Surrogate-model predictions

bixbyite indium oxide (Ia-3), migration of the P_In–V_In pair, q = -3
functional: ML-estimated DFT-r2SCAN
migration barrier: 2.73 eV

monoclinic hafnium oxide, Ba_Hf–Na_i
functional: ML-DFT-HSE06
binding energy (positive if they attract) (between neutral defects): 4.42 eV